Estimated by a model fitted to DFT

When P63/mmc Nb2AlC(0001) on P63/mcm Hf5Ge3(10-10) is calculated with ML-estimated r2SCAN+rVV10, the work of separation per unit area is 4.4 J m⁻².

We ran ML-estimated r2SCAN+rVV10 on Fm-3m ThGe(100) on Pm-3m SrZrO3(100) (remark: this method failed a lab check: work of separation) and found that its work of separation per unit area is 2.08 J m⁻².

We ran ML-estimated r2SCAN+rVV10 on cubic ScAl3(100) on an AlB2-type YSi2(10-11) substrate and found that its work of separation per unit area is 1.76 J m⁻².

When CsCl-type LiTl(110) on a trigonal Ti6O(10-10) substrate is calculated with ML-estimated r2SCAN+rVV10, the work of separation per unit area is 2.27 J m⁻².

When I4/mcm CuAl2(101) on Pm-3m LaSn3(110) is calculated with ML-estimated r2SCAN+rVV10, the work of separation per unit area is 1.55 J m⁻².

When tetragonal NdOBr(001) on an orthorhombic CsPbBr3(010) substrate is calculated with ML-estimated r2SCAN+rVV10, the work of separation per unit area is 0.31 J m⁻².

We ran ML-estimated r2SCAN+rVV10 on I4/mmm Ba2SnO4(001) on Fm-3m K2PtCl6(100) and found that its work of separation per unit area is 0.29 J m⁻².

When trigonal V6C5(0001) on a hexagonal BaAgP(0001) substrate is calculated with ML-estimated r2SCAN+rVV10 (remark: this method failed a lab check: work of separation), the work of separation per unit area is 1.03 J m⁻².

When orthorhombic Ag3Sn(001) on a tetragonal WSi2(001) substrate is calculated with ML-estimated r2SCAN+rVV10, the work of separation per unit area is 1.83 J m⁻².

When Fm-3m Rh(110) on P-3m1 Ta2C(01-11) is calculated with ML-estimated r2SCAN+rVV10, the work of separation per unit area is 4.71 J m⁻².

We ran ML-estimated r2SCAN+rVV10 on hcp Tl(0001) on a fcc Pb(100) substrate and found that its work of separation per unit area is 0.85 J m⁻².

We ran ML-estimated r2SCAN+rVV10 on rhombohedral Ni3Se2(10-11) on an orthorhombic BiF3(010) substrate (remark: this method failed a lab check: work of separation) and found that its work of separation per unit area is 0.45 J m⁻².

We ran ML-estimated r2SCAN+rVV10 on P-6m2 ZrTe(10-11) on Pm-3m HoRh(100) and found that its work of separation per unit area is 3.23 J m⁻².

We ran ML-estimated r2SCAN+rVV10 on hexagonal YB2(10-10) on a cubic YZn(110) substrate and found that its work of separation per unit area is 3.87 J m⁻².

When fcc Pb(100) on a tetragonal LaOF(100) substrate is calculated with ML-estimated r2SCAN+rVV10 (remark: this method failed a lab check: work of separation), the work of separation per unit area is 0.51 J m⁻².

We ran ML-estimated r2SCAN+rVV10 on P63/mmc Ru(10-11) on R-3m PdCoO2(01-12) and found that its work of separation per unit area is 3.25 J m⁻².

When hexagonal AlN(11-20) on an orthorhombic KO(111) substrate is calculated with ML-estimated r2SCAN+rVV10, the work of separation per unit area is 0.38 J m⁻².

We ran ML-estimated r2SCAN+rVV10 on hexagonal FeSn(10-10) on a tetragonal SrMoO4(001) substrate (remark: this method failed a lab check: work of separation) and found that its work of separation per unit area is 0.5 J m⁻².

We ran ML-estimated r2SCAN+rVV10 on tetragonal CoGa3(001) on a fcc Pd(100) substrate and found that its work of separation per unit area is 4.47 J m⁻².

When Pm-3m KMgF3(100) on Im-3 IrP3(100) is calculated with ML-estimated r2SCAN+rVV10, the work of separation per unit area is 0.31 J m⁻².

When cubic BaSe(100) on an orthorhombic Na3AgO2(001) substrate is calculated with ML-estimated r2SCAN+rVV10, the work of separation per unit area is 0.61 J m⁻².

We ran ML-estimated r2SCAN+rVV10 on tetragonal CuAl2(101) on a NiAs-type RhTe(10-10) substrate and found that its work of separation per unit area is 1.85 J m⁻².

When trigonal ZrTe2(0001) on a SiO2(001) [P4_12_12] substrate is calculated with ML-estimated r2SCAN+rVV10 (remark: this method failed a lab check: work of separation), the work of separation per unit area is 0.39 J m⁻².

When orthorhombic HfSi(110) on a pyrite CoS2(100) substrate is calculated with ML-estimated r2SCAN+rVV10, the work of separation per unit area is 2.15 J m⁻².